Compound  Space group  Method  Predicted energy gap [eV]
Ta<sub>13</sub>O<sub>33</sub>  P2/m  ML-r2SCAN  0.00
Mn<sub>3</sub>Rh<sub>4</sub>Zn  P2/m  ML-r2SCAN  0.00
CsBiCrCl<sub>6</sub>  C2  ML-r2SCAN+U  1.78
Ba<sub>3</sub>GaN<sub>3</sub>  P2<sub>1</sub>/c  ML-r2SCAN  1.65
MgAg<sub>7</sub>In<sub>4</sub>  P-1  ML-r2SCAN  0.00
Rh<sub>24</sub>TaSi<sub>7</sub>  Pm  ML-r2SCAN  0.00
RbTlUBr<sub>6</sub>  Ia-3  ML-r2SCAN+U  1.72
CaTi<sub>2</sub>Ge<sub>9</sub>  Ibca  ML-r2SCAN  0.00
Fe2RhO5  P4/mmm  ML-r2SCAN  0.00
CuZn<sub>2</sub>  P-3m1  ML-r2SCAN  0.00
Nb<sub>6</sub>Cr<sub>3</sub>Fe<sub>4</sub>W<sub>2</sub>C<sub>15</sub>  P31m  ML-r2SCAN  0.00
EuPdAu  P213  ML-r2SCAN  0.00